Estimates for ideal, clean interfaces

surrogate r2SCAN+rVV10 run on tetragonal HfH2 (101) on a tetragonal CuGaS2 (110) substrate (remark: this method failed a lab check: work of separation) finished: work of separation = 1.54 J/m²
surrogate r2SCAN+rVV10 run on Ir(001) on OsB2(110) (ruthenium diboride structure) (remark: this method has passed no lab check, and failed one on pairs that react) finished: work of separation = 5.05 J/m²
surrogate r2SCAN+rVV10 run on fcc Cu (111) on a tetragonal ZnSiAs2 (110) substrate (remark: this method failed a lab check: work of separation) finished: work of separation = 1.85 J/m²
surrogate r2SCAN+rVV10 run on hexagonal NiSb (10-11) on an orthorhombic Li2PdO2 (011) substrate (remark: this method failed a lab check: work of separation) finished: work of separation = 1.03 J/m²
surrogate r2SCAN+rVV10 run on tetragonal Zr9S2 (001) on a bcc Ta (110) substrate finished: work of separation = 3.97 J/m²
surrogate r2SCAN+rVV10 run on Cu(001) on ReB2(10−10) (rhenium diboride structure) (remark: this method has passed no lab check, and failed one on pairs that react) finished: work of separation = 3.96 J/m²
surrogate r2SCAN+rVV10 run on Cmce P(010) on P-3m1 Sm2O2S(0001) finished: work of separation = 0.35 J/m²
surrogate r2SCAN+rVV10 run on Cmcm CaTi2O4(010) on P63/mmc Hf(10-10) finished: work of separation = 3.36 J/m²
surrogate r2SCAN+rVV10 run on cubic NiAl (110) on a rhombohedral Sb2TeSe2 (0001) substrate (remark: this method failed a lab check: work of separation) finished: work of separation = 0.71 J/m²
surrogate r2SCAN+rVV10 run on P6322 Ni3N(0001) on I-42m Cu2CdSnS4(001) (remark: this method failed a lab check: work of separation) finished: work of separation = 2.07 J/m²
surrogate r2SCAN+rVV10 run on rhombohedral Ga2O3 (10-11) on an orthorhombic SrCaSn (100) substrate finished: work of separation = 2.25 J/m²
surrogate r2SCAN+rVV10 run on rhombohedral LiTaO3 (11-20) on a tetragonal FeF2 (001) substrate finished: work of separation = 1.54 J/m²